Approximate values: calculated results with some random noise added.

The approximate DFT (r2SCAN) number for the upper bound on the 3D migration barrier of Br migration by the interstitial mechanism in Ga2O3 (C2/m, β-phase, charge -1) (remark: In r2SCAN a form with the displaced host atom further from the guest, or the host further rearranged, lies up to 0.2 eV below the lowest compact form) is about 3.34 eV.
In the case of Ge_i migration in monoclinic ZrO2 (P21/c, no. 14, +4 charge state), the upper bound on the 3D migration barrier from approximate DFT (r2SCAN) is 2.49 eV.
For In_i migration in zircon-type ZrSiO4 (I41/amd, no. 141, +1 charge state), we find the approximate DFT (r2SCAN) upper bound on the 3D migration barrier to be about 1.76 eV.
The upper bound on the 3D migration barrier obtained with approximate DFT (r2SCAN) for Ge_i migration in β-Ga2O3 (C2/m, no. 12, +4 charge state) (remark: In r2SCAN a form with the displaced host atom further from the guest, or the host further rearranged, lies up to 0.1 eV below the lowest compact form) is 2.46 eV.
Approximate DFT (r2SCAN) puts the upper bound on the 3D migration barrier for C-vacancy-assisted migration of C-site B in 4H-SiC (P63mc, no. 186, +1 charge state) at about 5.84 eV.
Result for La-vacancy-assisted migration of La-site In in hexagonal La2O3 (P-3m1, no. 164, -3 charge state), approximate DFT (r2SCAN) level, upper bound on the 3D migration barrier: about 1.84 eV.
Going by approximate DFT (r2SCAN), the upper bound on the 3D migration barrier for Na_i migration in AlN (+1 charge state) (remark: r2SCAN's barrier changed by +0.40 eV from the smaller supercell to the larger, so it may not be converged in the cell's size) should be about 3.09 eV.
For the upper bound on the 3D migration barrier for Na_i migration in zircon-type HfSiO4 (I41/amd, no. 141, +1 charge state), the approximate DFT (r2SCAN) value is about 1.66 eV.
